Calculated results with some random noise added

Calculations on Zr on the Y site paired with Zr on the Y site (Zr_Y–Zr_Y) in cubic yttrium sesquioxide (No. 206) with approximate DFT-HSE06 yield a transition level above valence band (-1/-2) of 5.86 eV. Calculations on a native O interstitial paired with a H interstitial defect (O_i–H_i) in indium gallium zinc oxide (No. 10) (an ordered alloy) with approximate DFT-HSE06 yield a transition level below conduction band (+1/-1) of 0.77 eV. With approximate DFT-HSE06, we obtain for an Al vacancy paired with Be on the Al site (V_Al–Be_Al) in 2H-aluminium nitride (remark: Be_Al–v_Al can rearrange into a lower defect; v_Al can rearrange into a lower defect) a binding energy (positive if they attract) (between neutral defects) of 0.63 eV. Calculations on Ca on Al's site next to Ga on Al's site in alpha-Al2O3 (R-3c) with approximate DFT-HSE06 yield a binding energy (positive if they attract) (Ca_Al(-1) + Ga_Al(0) → Ca_Al–Ga_Al(-1)) of 0.28 eV. With approximate DFT-HSE06, we obtain for Ga on the Sn site paired with Al on the Sn site (Ga_Sn–Al_Sn) in cassiterite (tin(IV) oxide) a binding energy (positive if they attract) (Fermi level at the conduction band's bottom) of -0.09 eV. Calculations on N on Si's site next to interstitial O in diamond cubic Si (Fd-3m) with approximate DFT-HSE06 yield a transition level above valence band (0/-1) of 0.95 eV. Calculations on Ti on Hf's site next to interstitial O in HfO2 (Pca21) with approximate DFT-HSE06 yield a transition level above valence band (-2/-3) of 4.34 eV. With approximate DFT-HSE06, we obtain for H migration by the interstitial mechanism in AlAs (F-43m) (zinc-blende, charge +1) a migration barrier (in all three dimensions) of 0.63 eV. With approximate DFT-HSE06, we obtain for a H interstitial defect paired with an Al vacancy (H_i–V_Al) in rhombohedral perovskite lanthanum aluminium oxide (remark: the host may rearrange around v_Al–H_i(0)) a binding energy (positive if they attract) (between neutral defects) of 6.36 eV. Calculations on Al on Si's site next to Si on C's site in 4H-SiC (P63mc) with approximate DFT-HSE06 (remark: Al_Si–Si_C(+5) may not be converged) yield a binding energy (positive if they attract) (Al_Si(0) + Si_C(+1) + 4 h⁺ → Al_Si–Si_C(+5)) of 1.4 eV. With approximate DFT-r2SCAN, we obtain for W migration by the interstitial mechanism in GaN (P63mc) (wurtzite, charge +2, unpaired electrons: 2) a migration barrier (within the (0 0 1) plane) of 0.86 eV. With approximate DFT-HSE06, we obtain for Ti migration by the interstitial mechanism in Si2N2O (Cmc21) (orthorhombic, charge +2, unpaired electrons: 2) a migration barrier (along [0 0 1]) of 0.94 eV. Calculations on a vacancy paired with B on a lattice site (V_C–B_C) in diamond (carbon) with approximate DFT-HSE06 yield a binding energy (positive if they attract) (between neutral defects) of 2.85 eV. Calculations on Ru interstitial migration in garnet Y3Al5O12 (q=+4, unpaired electrons: 2) with approximate DFT-r2SCAN (remark: In r2SCAN a form with the displaced host atom further from the guest, or the host further rearranged, lies up to 0.2 eV below the lowest compact form) yield a migration barrier (in all three dimensions) of 1.71 eV. With approximate DFT-HSE06, we obtain for a H interstitial defect paired with C on the O site (H_i–C_O) in baddeleyite (zirconium(IV) oxide) (remark: C_O–H_i(+5) may not be converged; the host may rearrange around C_O(+4)) a binding energy (positive if they attract) (C_O(+4) + H_i(+1) → C_O–H_i(+5)) of 0.09 eV. Calculations on a La vacancy paired with Si on the La site (V_La–Si_La) in hexagonal lanthanum sesquioxide (No. 164) with approximate DFT-HSE06 (remark: the host may rearrange around Si_La–v_La(-4); Si_La–v_La(-4) may not be converged; Si_La–v_La can rearrange into a lower defect) yield a transition level above valence band (-2/-4) of 4.97 eV. Calculations on Sc on the Mg site paired with B on the Mg site (Sc_Mg–B_Mg) in rock-salt magnesium monoxide with approximate DFT-HSE06 yield a binding energy (positive if they attract) (B_Mg(0) + Sc_Mg(+1) → B_Mg–Sc_Mg(+1)) of 0.82 eV. With approximate DFT-HSE06, we obtain for Sc on the Hf site paired with N on the O site (Sc_Hf–N_O) in hafnium zirconate (No. 7) (an ordered alloy) a transition level above valence band (+2/+1) of 1.65 eV. With approximate DFT-HSE06, we obtain for a H interstitial defect paired with As on the Si site (H_i–As_Si) in zinc-blende SiGe (No. 216) (an ordered alloy) (remark: As_Si–H_i(0) can rearrange into a lower defect; As_Si–H_i can rearrange into a lower defect) a binding energy (positive if they attract) (As_Si(+1) + H_i(-1) → As_Si–H_i(0)) of 0.71 eV. With approximate DFT-r2SCAN, we obtain for vacancy-assisted diffusion of substitutional Fe on B sites in zinc-blende boron nitride (q=-3, unpaired electrons: 1) a migration barrier (in all three dimensions) of 4.53 eV. With approximate DFT-r2SCAN, we obtain for vacancy-assisted diffusion of substitutional Al on Sc sites in bixbyite scandium sesquioxide (q=-3) a migration barrier (in all three dimensions) of 1.9 eV. Calculations on Sb interstitial migration in zinc-blende boron monoarsenide (q=+1) with approximate DFT-HSE06 yield a migration barrier (in all three dimensions) of 3.49 eV. With approximate DFT-HSE06, we obtain for Sn interstitial migration in zinc-blende indium monophosphide (q=+2) a migration barrier (in all three dimensions) of 1.02 eV. With approximate DFT-HSE06, we obtain for a Li interstitial defect paired with Al on the Si site (Li_i–Al_Si) in alpha-quartz silicon(IV) oxide (No. 154) a binding energy (positive if they attract) (between neutral defects) of 7.33 eV. With approximate DFT-HSE06, we obtain for P on the Te site paired with P on the Te site (P_Te–P_Te) in zinc-blende ZnTe a binding energy (positive if they attract) (between neutral defects) of 0.27 eV. With approximate DFT-HSE06, we obtain for a Si vacancy (V_Si) in zircon-type ZrSiO4 (remark: the host may rearrange around v_Si(-1); v_Si can rearrange into a lower defect) a transition level above valence band (-1/-4) of 3.2 eV. With approximate DFT-HSE06, we obtain for Li on the Ga site paired with Al on the Ga site (Li_Ga–Al_Ga) in β-gallium sesquioxide a binding energy (positive if they attract) (Al_Ga(0) + Li_Ga(-2) → Al_Ga–Li_Ga(-2)) of 0.09 eV. Calculations on Sn on a lattice site paired with Sb on a lattice site (Sn_Ge–Sb_Ge) in diamond-cubic germanium (No. 227) with approximate DFT-HSE06 yield a binding energy (positive if they attract) (Fermi level at the conduction band's bottom) of 0.04 eV. Calculations on Ga on As's site next to Sn on Ga's site in zinc-blende GaAs (F-43m) with approximate DFT-HSE06 (remark: Ga_As–Sn_Ga(-1) can rearrange into a lower defect) yield a binding energy (positive if they attract) (Fermi level at mid-gap) of 0.7 eV. With approximate DFT-HSE06, we obtain for Na on the Zn site paired with Na on the Zn site (Na_Zn–Na_Zn) in zinc-blende ZnS (No. 216) a binding energy (positive if they attract) (Na_Zn(-1) + Na_Zn(-1) → Na_Zn–Na_Zn(-2)) of -0.25 eV. Calculations on Ti on Hf's site next to a vacancy of O in HfSiO4 (I41/amd) with approximate DFT-HSE06 yield a transition level above valence band (+2/+1) of 3.35 eV. With approximate DFT-HSE06, we obtain for Mg on Si's site next to Si on N's site in beta-Si3N4 (P63/m) a binding energy (positive if they attract) (Mg_Si(-2) + Si_N(0) → Mg_Si–Si_N(-2)) of -0.16 eV.